# Estimates from a network trained on simulations for materials that may not exist (not first-principles results)

With ML-r2SCAN, we obtain for KCu2InF8 (space group I422, #97) a max. polar LO freq. of 582 cm^-1.
Calculations on Ge12H24Cl2CaN6O7 (space group C2, #5) with ML-r2SCAN and r2SCAN+rVV10 yield a max. polar LO freq. of 3491 cm^-1.
With ML-r2SCAN and r2SCAN+rVV10, we obtain for Hg3AsSe4Br (space group P6_3mc, #186) a max. polar LO freq. of 268 cm^-1.
With ML-PBEsol+U, we obtain for ScV2O6 (space group Ima2, #46) a max. polar LO freq. of 962 cm^-1.